Output of a DFT surrogate (not calculations)

PtTeSe (R3m)
functional: ML-r²SCAN+rVV10
ρλ: 56.4 ×10⁻¹⁶ Ω m²

ordered NaNbSe1.5S0.5 (P3m1)
functional: ML-DFT (r2SCAN)
hole-polaron binding energy Eb: 7.2 meV